interface of In₀.₃₇₅Ga₀.₆₂₅As₀.₅₆₂₅P₀.₄₃₇₅ with In₀.₃₇₅Al₀.₄₃₇₅Ga₀.₁₈₇₅P, pseudomorphic on AlAs₀.₇₅Sb₀.₂₅(001) by ML-HSE06 + SOC (remark: this method failed a lab check) => CBO (In₀.₃₇₅Al₀.₄₃₇₅Ga₀.₁₈₇₅P − In₀.₃₇₅Ga₀.₆₂₅As₀.₅₆₂₅P₀.₄₃₇₅) 0.29 eV
interface of AlPSb (Sb fraction 0.25) with InGaP (In fraction 0.6875), pseudomorphic on AlAs₀.₄₃₇₅Sb₀.₅₆₂₅(001) by ML-HSE06 + SOC (remark: this method failed a lab check) => CBO (In₀.₆₈₇₅Ga₀.₃₁₂₅P − AlP₀.₇₅Sb₀.₂₅) -0.02 eV
interface of GeSn (Sn fraction 0.125) with Sn, pseudomorphic on Si₀.₂₅Ge₀.₇₅(001) by ML-HSE06 + SOC (remark: this method failed a lab check) => CBO (Sn − Ge₀.₈₇₅Sn₀.₁₂₅) 0.04 eV
interface of ZnS with ZnSTe (Te fraction 0.1875), pseudomorphic on GaP(110) by ML-HSE06 + SOC (remark: this method failed a lab check) => CBO (ZnS₀.₈₁₂₅Te₀.₁₈₇₅ − ZnS) -0.03 eV
interface of InGaAs (In fraction 0.875) with In₀.₆₈₇₅Ga₀.₃₁₂₅As₀.₄₃₇₅Sb₀.₅₆₂₅, pseudomorphic on In₀.₈₇₅Al₀.₁₂₅As(001) by ML-HSE06 + SOC (remark: this method failed a lab check) => CBO (In₀.₆₈₇₅Ga₀.₃₁₂₅As₀.₄₃₇₅Sb₀.₅₆₂₅ − In₀.₈₇₅Ga₀.₁₂₅As) 0.36 eV
InAs0.4375P0.5625/GaP0.375Sb0.625 on InP(001) by ML-HSE06 + SOC (remark: this method failed a lab check) => CBO (GaP₀.₃₇₅Sb₀.₆₂₅ − InAs₀.₄₃₇₅P₀.₅₆₂₅) 0.60 eV
interface of SiGe (Ge fraction 0.125) with SiGe (Ge fraction 0.375), pseudomorphic on GaAs(110) by ML-HSE06 + SOC (remark: this method failed a lab check) => CBO (Si₀.₆₂₅Ge₀.₃₇₅ − Si₀.₈₇₅Ge₀.₁₂₅) 0.16 eV
Al0.5625Ga0.4375As0.6875Sb0.3125/InP on InAs(001) by ML-HSE06 + SOC (remark: this method failed a lab check) => CBO (InP − Al₀.₅₆₂₅Ga₀.₄₃₇₅As₀.₆₈₇₅Sb₀.₃₁₂₅) -0.44 eV
In0.75Al0.125Ga0.125As/Al0.25Ga0.75Sb on CdS0.125Se0.875(110) by ML-HSE06 + SOC (remark: this method failed a lab check) => CBO (Al₀.₂₅Ga₀.₇₅Sb − In₀.₇₅Al₀.₁₂₅Ga₀.₁₂₅As) 1.07 eV
interface of GaP with AlGaAs (Al fraction 0.9375), pseudomorphic on AlAs(001) by ML-HSE06 + SOC (remark: this method failed a lab check) => CBO (Al₀.₉₃₇₅Ga₀.₀₆₂₅As − GaP) 0.14 eV
interface of GaAs with AlGaAs (Al fraction 0.6875), pseudomorphic on InP(001) by ML-HSE06 + SOC (remark: this method failed a lab check) => CBO (Al₀.₆₈₇₅Ga₀.₃₁₂₅As − GaAs) 0.48 eV
interface of In₀.₂₅Ga₀.₇₅As₀.₆₈₇₅Sb₀.₃₁₂₅ with GaP, pseudomorphic on GaSb(001) by ML-HSE06 + SOC (remark: this method failed a lab check) => CBO (GaP − In₀.₂₅Ga₀.₇₅As₀.₆₈₇₅Sb₀.₃₁₂₅) 0.10 eV